{"formula": "ScW2C3", "sg": "R-3m, rhombohedral", "xc": "ML-r2SCAN meta-GGA", "ΔEf [eV atom⁻¹]": -0.30}
{"formula": "Cs2RbNaF4", "sg": "P-3m1, trigonal", "xc": "ML-r2SCAN meta-GGA", "ε_elec from r2SCAN": 2.18}